Compound; Space group; Method; Result
RbAs4O6I; P6/mmm; ML-r2SCAN+rVV10; electron DOS mass mde 0.74 m_0
SrCdSb; C2/m; ML-r2SCAN+rVV10; energy of zero-point lattice vibrations 18.0 meV/atom